Properties predicted by machine learning (not calculations):

Q: What does ML-r2SCAN meta-GGA give for GaPdLaBi in F-43m, No. 216?
A: The Im ε_inter at ħω = 1.25 eV is 25.0.

Task: estimate the ML-r2SCAN meta-GGA result for Rh4LaB4 in P42/n, No. 86.
Answer: Im ε_inter at ħω = 1.25 eV 25.4